Surrogate-model predictions

| formula | space group | system | method | result |
|---|---|---|---|---|
| wurtzite ZnO | - | extra, interstitial C atom beside substitutional Li on the Zn sublattice | estimated HSE06 | stabilization energy of the pair in Li_Zn(-1) + C_i(+1) → Li_Zn–C_i(0) 1.22 eV |
| 4H-SiC | P63mc | Be on Si's site next to La on Si's site | ML-HSE06 | neutral-state association energy 1.89 eV |